Predictions of a model fitted to DFT (not simulated directly).

YAs on GaN(000-1) was studied in ML-r²SCAN with HSE06 band edges (remark: this method failed a lab check), where its ΦBn equals 0.73 eV. Within ML-r²SCAN with HSE06 band edges, VPd₂/F-terminated diamond(100) (remark: this method failed a lab check) is found to have a ΦBn of 1.04 eV. Within ML-r²SCAN with HSE06 band edges, Pd₃Sn/F-terminated diamond(110) (remark: this method failed a lab check) is found to have a ΦBn of 0.84 eV. Ta₅Si₃/diamond(100) was studied in ML-r²SCAN with HSE06 band edges (remark: this method failed a lab check), where its ΦBn equals 4.17 eV. Within ML-r²SCAN with HSE06 band edges, ScAl3 on ZnO(000-1) (remark: this method failed a lab check) is found to have a ΦBn of -0.13 eV. Within ML-r²SCAN with HSE06 band edges, PdSn₃/diamond(110) (remark: this method failed a lab check) is found to have a ΦBn of 4.15 eV. WRh₃/Ge(110) was studied in ML-r²SCAN with HSE06 band edges (remark: this method failed a lab check), where its ΦBn equals 0.60 eV. Ta₅Si₃/SiGe(110) was studied in ML-r²SCAN with HSE06 band edges (remark: this method failed a lab check), where its ΦBn equals 0.64 eV. Within ML-r²SCAN with HSE06 band edges, TaMoN/Si(100), with Be segregation (remark: this method failed a lab check) is found to have a ΦBn of 0.54 eV. TiSb/GaSb(100) was studied in ML-r²SCAN with HSE06 band edges (remark: this method failed a lab check), where its ΦBn equals 0.38 eV. Ni3Sb on AlN(10-10) was studied in ML-r²SCAN with HSE06 band edges (remark: this method failed a lab check), where its ΦBn equals 2.98 eV. ZrIr₃/4H-SiC(0001̄) was studied in ML-r²SCAN with HSE06 band edges (remark: this method failed a lab check), where its ΦBn equals 1.26 eV.